Estimates for ideal, clean interfaces

With estimated r2SCAN+rVV10, we obtain for body-centered cubic sodium (100) on top of trigonal cadmium metaarsenate (10-10) (remark: this method failed a lab check: work of separation) a work of separation of 1.92 J/m².

Calculations on fcc copper (110) on top of monoclinic gadolinium niobate (010) with estimated r2SCAN+rVV10 (remark: this method failed a lab check: work of separation) yield a work of separation of 1.05 J/m².

Calculations on rhombohedral cesium dichloroiodide (10-11) on top of rhombohedral Ca2PI (10-14) with estimated r2SCAN+rVV10 yield a work of separation of 1.16 J/m².

Calculations on titanium nitride (001) on lanthanum oxyorthosilicate (−101) with estimated r2SCAN+rVV10 (remark: this method failed a lab check: a work of adhesion's change between two substrates) yield a work of separation of 1.05 J/m².

With estimated r2SCAN+rVV10, we obtain for hexagonal Hf5Ge3 (10-10) on top of hexagonal zinc (10-10) a work of separation of 3.13 J/m².

Calculations on thallium (0001) on yttrium oxyfluoride (0001) with estimated r2SCAN+rVV10 (remark: this method failed a lab check: a work of adhesion's change between two substrates) yield a work of separation of 0.37 J/m².

With estimated r2SCAN+rVV10, we obtain for cobalt aluminide (110) on B-terminated ditungsten boride (001) (remark: this method has passed no lab check, and failed one on pairs that react) a work of separation of 4.27 J/m².

With estimated r2SCAN+rVV10, we obtain for hexagonal Nb3S4 (10-10) on top of monoclinic lead sesquioxide (10-1) (remark: this method failed a lab check: work of separation) a work of separation of 2.75 J/m².

With estimated r2SCAN+rVV10, we obtain for orthorhombic Nb5B6 (010) on top of tetragonal CdZnTe2 (100) [zincblende (110)] (remark: this method failed a lab check: work of separation) a work of separation of 2.12 J/m².

Calculations on P6/mmm HfB2(11-20) on P4/nmm WO3(001) with estimated r2SCAN+rVV10 (remark: this method failed a lab check: work of separation) yield a work of separation of 2.36 J/m².

With estimated r2SCAN+rVV10, we obtain for Fm-3m ScB12(100) on P4/nmm WO3(001) (remark: this method failed a lab check: work of separation) a work of separation of 1.56 J/m².

Calculations on hexagonal titanium monoselenide (10-10) on top of tetragonal platinum(II) sulfide (101) with estimated r2SCAN+rVV10 (remark: this method failed a lab check: work of separation) yield a work of separation of 1.73 J/m².

Calculations on calcium (111) on Mg-terminated magnesium diboride (0001) with estimated r2SCAN+rVV10 (remark: this method has passed no lab check, and failed one on pairs that react) yield a work of separation of 1.3 J/m².

Calculations on rhombohedral NaHoS2 (10-14) on top of orthorhombic silicon disulfide (100) with estimated r2SCAN+rVV10 yield a work of separation of 0.17 J/m².

Calculations on CaCu5-type ThIr5 (11-21) on top of tetragonal Ba2ZnN2 (101) with estimated r2SCAN+rVV10 (remark: this method failed a lab check: work of separation) yield a work of separation of 2.06 J/m².

Calculations on cubic carbon (100) on top of tetragonal bismuth oxychloride (001) with estimated r2SCAN+rVV10 yield a work of separation of 0.44 J/m².

With estimated r2SCAN+rVV10, we obtain for CuZn (110) on Sr-terminated SrVO3 (001) (remark: this method has passed no lab check, and failed one on pairs that react) a work of separation of 0.96 J/m².

With estimated r2SCAN+rVV10, we obtain for Mn5Si3-type Y5Si3 (10-10) on top of CsCl-type TiRe (110) a work of separation of 3.88 J/m².

Calculations on Cmmm CdUO4(010) on Pnma Ca2GeO4(100) with estimated r2SCAN+rVV10 yield a work of separation of 0.55 J/m².

With estimated r2SCAN+rVV10, we obtain for cubic cadmium selenide (100) on top of rhombohedral copper gallium oxide (01-12) a work of separation of 0.64 J/m².

Calculations on cubic BaMoO3 (100) on top of cubic strontium titanate (100) with estimated r2SCAN+rVV10 (remark: this method failed a lab check: work of separation) yield a work of separation of 2.89 J/m².

With estimated r2SCAN+rVV10, we obtain for tetragonal indium sulfide (001) on top of cubic rubidium fluoride (100) a work of separation of 0.54 J/m².

Calculations on Pm-3m NbO(110) on C2/m SrBi2O4(100) with estimated r2SCAN+rVV10 (remark: this method failed a lab check: work of separation) yield a work of separation of 1.09 J/m².

Calculations on perovskite Ti3AlN (110) on top of face-centered cubic silver (100) with estimated r2SCAN+rVV10 yield a work of separation of 3.14 J/m².

Calculations on orthorhombic Y3Ge4 (001) on top of rhombohedral antimony (0001) with estimated r2SCAN+rVV10 yield a work of separation of 0.94 J/m².

Calculations on tetragonal ditantalum boride (001) on top of hexagonal PtSn (10-10) with estimated r2SCAN+rVV10 yield a work of separation of 3.09 J/m².

Calculations on ruthenium aluminide (110) on tungsten carbide-type tantalum nitride (10−10) with estimated r2SCAN+rVV10 (remark: this method has passed no lab check, and failed one on pairs that react) yield a work of separation of 2.86 J/m².

With estimated r2SCAN+rVV10, we obtain for cubic YPo (100) on top of hexagonal nickel antimonide (10-10) a work of separation of 1.38 J/m².

With estimated r2SCAN+rVV10, we obtain for fcc copper (110) on top of cubic lead fluoride (110) (remark: this method failed a lab check: work of separation) a work of separation of 0.7 J/m².

With estimated r2SCAN+rVV10, we obtain for cubic indium phosphide (110) on top of rhombohedral KDyS2 (10-14) a work of separation of 0.59 J/m².

With estimated r2SCAN+rVV10, we obtain for hexagonal Sc5Si3 (0001) on top of hexagonal praseodymium bromide (10-10) (remark: this method failed a lab check: work of separation) a work of separation of 0.95 J/m².

Calculations on Sn(100) on S-ended Ti2SC(0001) (211 MAX structure) with estimated r2SCAN+rVV10 (remark: this method has passed no lab check, and failed one on pairs that react) yield a work of separation of 1.09 J/m².